Estimates, from a fitted model

Table. ML-estimated volume per atom [Å³/atom].
LuV2Cr10 (I4/mmm), 13.33
Pr2O, 22.9
K3NaIn2Se4O17, 15.33
W3TiO8, 10.91
Sn2Cs2C4O3F8, 17.89
Pt3Al2Ba, 19.00
NbErNaRbO5, 15.20
Fe2H3ClS3, 15.80
SbPH4Cl6, 21.3
ordered Si0.2Sn0.8, 30.2
Zr3Na4Se14, 25.0
ErH2Ge2, 13.93
IrIn2Y, 21.2
InNaH4PO7, 10.14
La3Ge2S8Cl, 24.1
ZnDySbO, 19.52
Hf2K3Cl9, 28.0
GeH10V5, 7.73
Ga2Ti (Fd-3m), 15.84
CsMn2Ge2, 24.6
Mg3Pr6Sr4Ge8, 27.1
Mn2SnSi, 15.20
KLiO5Ti2, 12.83
MnSi8H4O5, 15.59